Machine-learning estimates, not calculations

estimated r²SCAN+rVV10 predicts that Pd(110)/YIr2(110) has a work of separation of 4.79 J/m².
estimated r²SCAN+rVV10 gives ScAs(100)/TmOI(001) (remark: this method failed a lab check: work of separation) a work of separation of 0.47 J/m².
estimated r²SCAN+rVV10 predicts that YScO3(001)/orthorhombic CaSnO3(001) has a work of separation of 3.52 J/m².
estimated r²SCAN+rVV10 gives AlP(110)/CaGeN2(110) a work of separation of 1.55 J/m².